Surrogate-model predictions

- 4H-SiC, O substituting for C paired with Se substituting for Si (O_C–Se_Si): ML-estimated DFT-HSE06 (remark: shallow levels aren't counted) transition level above valence band (+1/0) 2.26 eV
- diamond cubic Si, substitutional Ge paired with substitutional Pd (Ge_Si–Pd_Si): surrogate DFT-HSE06 (remark: shallow levels aren't counted) transition level above valence band (0/-1) 0.94 eV
- monoclinic HfO2 [No. 14], B substituting for Hf paired with Si substituting for O (B_Hf–Si_O): ML-DFT-HSE06 (remark: shallow levels aren't counted) transition level above valence band (+3/+1) 2.99 eV
- diamond (C), Cl interstitial defect paired with a K interstitial defect (Cl_i–K_i): ML-estimated DFT-HSE06 (remark: shallow levels aren't counted) transition level above valence band (+1/0) 3.24 eV